Cs₂Zn₃Se₄ (Ibam), at a temperature of 300 K | ML-r2SCAN+rVV10 | kL (no isotope scattering): 1.24 W/m-K